Surrogate-model predictions

TiSe2(0001) [P-3m1]/ZrS2(0001) [P-3m1] junction | ML-predicted r2SCAN+rVV10 (remark: this method failed a lab check: work of separation) | work of separation W_sep: 0.3 J m-2
Mo(110) [Im-3m]/CaSnO3(01-12) [R-3] junction | ML-predicted r2SCAN+rVV10 (remark: this method failed a lab check: work of separation) | work of separation W_sep: 2.2 J m-2
R-3m MoB2(10-14) on Pm-3m NdHg(100) | ML-predicted r2SCAN+rVV10 | work of separation W_sep: 3 J m-2
NdSb(100) [Fm-3m]/WN(10-10) [P-6m2] junction | ML-predicted r2SCAN+rVV10 | work of separation W_sep: 1.4 J m-2